Estimated by a model fitted to DFT

## β-Si3N4 (P63/m), Na on Si's site next to Ti on Si's site
surrogate HSE06 hybrid DFT results
binding energy of the complex (energy released on pairing) for $\mathrm{Na_{Si}}^{-2}$ + $\mathrm{Ti_{Si}}^{0}$ ⇌ ($\mathrm{Na_{Si}}$–$\mathrm{Ti_{Si}}$)$^{-2}$: 0.43 eV